Estimates for ideal, clean interfaces

We ran ML-r²SCAN+rVV10 on Hf₅Te₄(110) covered by LuIr₂(100) and found that its interfacial work of separation is 2.4 J m-2.